According to ML-RPBE, a FeCoP6(30-1) slab (No. 12) has an E_ad of H using RPBE of -0.36 eV. According to ML-r²SCAN+rVV10, Al3In2Co3As8 (I-42m) has a modulus of rigidity of 39.1 GPa.